Within ML-HSE06 + SOC, a HgxCd1−xSe (x = 0.625)/InxAl1−xAs (x = 0.6875) heterostructure on InAs(001) (remark: this method failed a lab check) is found to have a CBO (In0.6875Al0.3125As relative to Hg0.625Cd0.375Se) of 0.7 eV.